A fitted model's guesses for materials that may not exist (not simulated directly).

SeO$_{3}$ in R-3c, (10-11) facet, from the bulk band edges / ML-HSE06 / E$_{vac}$ − E$_{VBM}$ 10.13 eV
(ClOF2)(PF6) in Pna21, (100) surface, from the bulk band edges / ML-r2SCAN+rVV10 / E$_{vac}$ − E$_{VBM}$ 9.63 eV